Surrogate-model predictions

According to ML-HSE06, B occupying one Si site and substitutional Be on the Si site side by side in zircon-type ZrSiO4 (remark: shallow levels aren't counted) has a transition level below conduction band (0/-1) of 5.09 eV.

At the estimated HSE06 level, the first-neighbour pair formed by a single B atom replacing Si and the Y-on-Si substitution in quartz (SiO2) [P3221] (remark: shallow levels aren't counted) shows a E_C − ε(0/-1) of 5.54 eV.

According to surrogate HSE06, the nearest-neighbour configuration of Re at a site normally held by Ga and a vacancy left by a missing O atom in beta-Ga2O3 [C2/m] (remark: shallow levels aren't counted) has a E_C − ε(+2/+1) of 1.76 eV.

At the ML-predicted HSE06 level, a single Ti atom replacing Zr next to one C atom in an interstitial position in monoclinic ZrO2 (remark: shallow levels aren't counted) shows a +2/+1 transition level relative to the CBM (downward) of 2.32 eV.

At the ML-estimated HSE06 level, the C_i-Ni_i pair in B4 ZnO (remark: shallow levels aren't counted) shows a E_C − ε(+2/+1) of 1.29 eV.

According to ML-estimated HSE06, Be on Hf's site next to Ti on Hf's site in polar orthorhombic HfO2 (remark: shallow levels aren't counted) has a distance of the +1/0 level below the conduction band of 5.23 eV.

According to ML-HSE06, a nearest-neighbor pair of a Mg_Si substitution and a Ge_Si substitution in diamond cubic Si [Fd-3m] (remark: shallow levels aren't counted) has a ε(-1/-2) measured down from the conduction band edge of 0.41 eV.

At the surrogate HSE06 level, the Re-on-Ti substitution with the Ca_Ti substitutional defect as its nearest neighbour in anatase (TiO2) (remark: shallow levels aren't counted) shows a charge transition level (0/-1) below the conduction band minimum of 0.39 eV.

According to surrogate HSE06, the nearest-neighbour pair of substitutional B on the Al site and an interstitial K atom in rhombohedral LaAlO3 (remark: shallow levels aren't counted) has an energy of the +2/+1 transition below the conduction band bottom of 4.83 eV.

At the estimated HSE06 level, interstitial Cr beside B in place of one Si atom in zinc-blende SiGe [F-43m] (an ordered alloy) (remark: shallow levels aren't counted) shows a charge transition level (+1/0) below the conduction band minimum of 0.68 eV.

At the ML-predicted HSE06 level, In occupying one C site as a nearest neighbour of F at a site normally held by C in 4H-SiC (remark: shallow levels aren't counted) shows a transition level below conduction band (+2/+1) of 1.91 eV.

According to surrogate HSE06, Mg on Sn's site next to a vacancy of O in rutile SnO2 (remark: shallow levels aren't counted) has a transition level below conduction band (+2/+1) of 2.53 eV.

At the ML-HSE06 level, a pair made of Zn incorporated on the Al sublattice and an interstitial vanadium atom in aluminum nitride (AlN) (remark: shallow levels aren't counted) shows a trap depth Ec − Et (+/2+) of 3.35 eV.

According to surrogate HSE06, the nearest-neighbour pair of Cl at a site normally held by O and I substituting for O in α-Al2O3 (remark: shallow levels aren't counted) has a 0/-2 transition level relative to the CBM (downward) of 0.12 eV.

At the estimated HSE06 level, Sc substituting for Ga paired with a single Sr atom replacing Ga at nearest-neighbour distance in wurtzite GaN (remark: shallow levels aren't counted) shows a distance of the 0/-1 level below the conduction band of 2.52 eV.